Throughout this document, values are a machine-learned model's estimates of what the named functional would produce, not calculations or measurements. Some random noise has been added.

In the case of interstitial vanadium directly beside the Ca-on-Ge substitution in SiGe, ordered as zinc blende (the real alloy is random), the neutral-pair binding energy (positive when the pair is more stable than its separate neutral parts) from ML-predicted HSE06 is 2.23 eV.
If you need the association energy (energy released on pairing, with all species neutral) for Ge (Fd-3m) with an extra Nb atom between lattice sites sitting right next to an interstitial Cu atom, ML-predicted HSE06 gives 1.2 eV.
System: the Cr_i defect and the Nb interstitial on neighbouring sites in germanium; functional: ML-predicted HSE06; neutral binding energy (referenced to the two isolated neutral defects, positive if pairing is favoured): 1.9 eV.
We report the ML-predicted HSE06 trap binding energy (last interstitial only, all species neutral, positive if trapped) for the vacancy-dopant cluster Se3V in silicon with the Na interstitial attached as 2.4 eV.
With ML-predicted HSE06, the association energy (energy released on pairing, with all species neutral) for the first-neighbour pair formed by Ta at a site normally held by Si and Zn at an interstitial site in SiGe, ordered as zinc blende (the real alloy is random) is about 3.04 eV.
Using ML-predicted HSE06, we find that the binding energy of the added interstitial for the complex formed when interstitial Hf joins the vacancy-centred Sb3V cluster in silicon (remark: all defects neutral) is 1.9 eV.
For Cl substituting for Ge as a nearest neighbour of Nb on the Ge sublattice in germanium, the ML-predicted HSE06 pair binding energy (neutral charge states, negative if unbound) is 1.6 eV.
At the ML-predicted HSE06 level, the pair binding energy (neutral charge states, negative if unbound) for the Li interstitial and one H atom in place of a host Ge atom on neighbouring sites in Ge is 1.5 eV.
Applied to interstitial Pt and the Ti_i defect in adjacent positions in the Ge lattice, ML-predicted HSE06 gives the pair dissociation energy (energy needed to split the neutral pair into isolated neutral defects) as 1.0 eV.
